Estimated by a model fitted to DFT

a film of Ni(100) [Fm$\bar{3}$m] on Ru$_{2}$Si(100) [Pnma] was studied in ML-r2SCAN+rVV10, where its work of interfacial separation equals 4.4 J/m2.

Within ML-r2SCAN+rVV10, a film of Pa(101) [I4/mmm] on Nb$_{5}$Ge$_{3}$(101) [I4/mcm] is found to have a work of interfacial separation of 3.7 J/m2.

Within ML-r2SCAN+rVV10, Ta(110) on LaGaO3(100) (orthorhombic perovskite structure) (remark: this method failed a lab check: a work of adhesion's change between two substrates) is found to have a work of separation (WoS) of 2.9 J/m2.

Within ML-r2SCAN+rVV10, Fm-3m RaF2(111) on P-3m1 Ge2As2Te5(0001) is found to have a work of interfacial separation of 0.8 J/m2.

a film of Ba$_{2}$Nb$_{5}$O$_{9}$(001) [P4/mmm] on RuB$_{2}$(110) [Pmmn] was studied in ML-r2SCAN+rVV10, where its work of interfacial separation equals 1.6 J/m2.

a film of Sb$_{2}$Te(0001) [P$\bar{3}$m1] on LuMg(110) [Pm$\bar{3}$m] was studied in ML-r2SCAN+rVV10, where its work of interfacial separation equals 1.5 J/m2.

Within ML-r2SCAN+rVV10, a film of TbHg(111) [Pm$\bar{3}$m] on TiRe(100) [Pm$\bar{3}$m] is found to have a work of interfacial separation of 3.6 J/m2.

a film of BeTe(110) [F$\bar{4}$3m] on Cu$_{2}$SnS$_{3}$(010) [Cc] was studied in ML-r2SCAN+rVV10, where its work of interfacial separation equals 1.4 J/m2.

Within ML-r2SCAN+rVV10, a film of BaZnF$_{4}$(110) [Cmc2$_{1}$] on Na$_{2}$PtO$_{2}$(001) [Immm] is found to have a work of interfacial separation of 1.1 J/m2.

Within ML-r2SCAN+rVV10, a film of Ni$_{5}$Ge$_{3}$(100) [C2] on Mg$_{2}$Ge(110) [Fm$\bar{3}$m] (remark: this method failed a lab check: work of separation) is found to have a work of interfacial separation of 2.3 J/m2.

a film of La$_{2}$O$_{2}$Te(101) [I4/mmm] on CdS(10$\bar{1}$0) [P6$_{3}$mc] was studied in ML-r2SCAN+rVV10, where its work of interfacial separation equals 0.9 J/m2.

a film of PdSi(101) [Pnma] on InSe(0001) [P6$_{3}$/mmc] was studied in ML-r2SCAN+rVV10 (remark: this method failed a lab check: work of separation), where its work of interfacial separation equals 0.6 J/m2.

Within ML-r2SCAN+rVV10, a film of ScSb(100) [Fm$\bar{3}$m] on Ta$_{3}$AlC$_{2}$(0001) [P6$_{3}$/mmc] is found to have a work of interfacial separation of 2.7 J/m2.

a film of Pd$_{3}$S(111) [Cmcm] on RbHoS$_{2}$(0001) [R$\bar{3}$m] was studied in ML-r2SCAN+rVV10 (remark: this method failed a lab check: work of separation), where its work of interfacial separation equals 0.5 J/m2.

Within ML-r2SCAN+rVV10, a film of Gd$_{2}$BiO$_{2}$(001) [I4/mmm] on CoSn$_{2}$(110) [I4/mcm] is found to have a work of interfacial separation of 2.2 J/m2.

Within ML-r2SCAN+rVV10, a film of V$_{5}$Si$_{3}$(110) [I4/mcm] on ZrGeO$_{4}$(112) [I4$_{1}$/a] (remark: this method failed a lab check: work of separation) is found to have a work of interfacial separation of 3 J/m2.

Within ML-r2SCAN+rVV10, Hf(0001) on ThO2(111) (fluorite structure) (remark: this method failed a lab check: a work of adhesion's change between two substrates) is found to have a work of separation (WoS) of 1.6 J/m2.

Within ML-r2SCAN+rVV10, a film of NbN(100) [Fm$\bar{3}$m] on AcOCl(001) [P4/nmm] (remark: this method failed a lab check: work of separation) is found to have a work of interfacial separation of 0.6 J/m2.

Within ML-r2SCAN+rVV10, Fm-3m ScB12(111) on P6/mmm SrPd5(0001) is found to have a work of interfacial separation of 4.6 J/m2.

P42/mnm TaO2(100) on P213 RuGe(100) was studied in ML-r2SCAN+rVV10 (remark: this method failed a lab check: work of separation), where its work of interfacial separation equals 1.8 J/m2.

P4/mmm CuAu(110) on P-3m1 Zr5Te6(10-10) was studied in ML-r2SCAN+rVV10, where its work of interfacial separation equals 1.6 J/m2.

a film of HfO$_{2}$(100) [Pca2$_{1}$] on HfSe$_{3}$(10$\bar{1}$) [P2$_{1}$/m] was studied in ML-r2SCAN+rVV10, where its work of interfacial separation equals 0.7 J/m2.

Within ML-r2SCAN+rVV10, a film of 6H SiC(0001)A on AlN(0001)B [P6$_{3}$mc] is found to have a work of interfacial separation of 7 J/m2.

Within ML-r2SCAN+rVV10, a film of V$_{6}$Si$_{5}$(010) [Ibam] on In(101) [I4/mmm] is found to have a work of interfacial separation of 2 J/m2.

Within ML-r2SCAN+rVV10, a film of NiGe(001) [Pnma] on TiO(201) [C2/m] is found to have a work of interfacial separation of 2.6 J/m2.

Within ML-r2SCAN+rVV10, a film of TaN(10$\bar{1}$0) [P$\bar{6}$m2] on ZnGa$_{2}$Te$_{4}$(100) [I$\bar{4}$] (remark: this method failed a lab check: work of separation) is found to have a work of interfacial separation of 0.4 J/m2.

a film of Ni(111) [Fm$\bar{3}$m] on TiO$_{2}$(101) [I4$_{1}$/amd] was studied in ML-r2SCAN+rVV10 (remark: this method failed a lab check: work of separation), where its work of interfacial separation equals 1.2 J/m2.

Within ML-r2SCAN+rVV10, F-43m AlSb(110) on P-4m2 CdZnTe2(100) [zincblende (110)] is found to have a work of interfacial separation of 1.1 J/m2.

Within ML-r2SCAN+rVV10, Pm-3m VIr3(100) on Cmc21 Ca3Ti2O7(100) (remark: this method failed a lab check: work of separation) is found to have a work of interfacial separation of 2.4 J/m2.

a film of Co$_{2}$MnGa(110) [Fm$\bar{3}$m] on InGaSb$_{2}$(100) [P$\bar{4}$m2] [zincblende (110)] was studied in ML-r2SCAN+rVV10 (remark: this method failed a lab check: work of separation), where its work of interfacial separation equals 1.8 J/m2.

a film of HfRu(110) [Pm$\bar{3}$m] on BaO(100) [Fm$\bar{3}$m] was studied in ML-r2SCAN+rVV10 (remark: this method failed a lab check: work of separation), where its work of interfacial separation equals 1.1 J/m2.

a film of MgAu(111) [Pm$\bar{3}$m] on CrB$_{4}$(101) [Pnnm] was studied in ML-r2SCAN+rVV10, where its work of interfacial separation equals 2.1 J/m2.